Estimates for ideal, clean interfaces

P4/mmm FeNi(101) on I-42d CaGeN2(100) by surrogate r2SCAN+rVV10 (remark: this method failed a lab check: work of separation) → separation work 3.63 J m-2
cubic PbSe(111) deposited on cubic InP(111)B by surrogate r2SCAN+rVV10 → separation work 0.95 J m-2
cubic HfO2(111) deposited on orthorhombic Zn2SnO4(011) [spinel (111)] by surrogate r2SCAN+rVV10 → separation work 1.97 J m-2
In(101) on top of Li2CO3(001) (zabuyelite structure) by surrogate r2SCAN+rVV10 (remark: this method failed a lab check: a work of adhesion's change between two substrates) → ideal work of separation (W_sep) 0.35 J m-2
P4/mmm FePt(001) on Pm-3m Cu3Au(111) by surrogate r2SCAN+rVV10 → separation work 3.4 J m-2
Pnma Ni3B(010) on Fm-3m Co2MnSi(110) by surrogate r2SCAN+rVV10 → separation work 4.44 J m-2
I4/mmm Y2BiO2(103) on Cmcm Nb2B3(010) by surrogate r2SCAN+rVV10 → separation work 2.38 J m-2
hexagonal Ho(10-10) deposited on tetragonal MoSi2(110) by surrogate r2SCAN+rVV10 → separation work 3.38 J m-2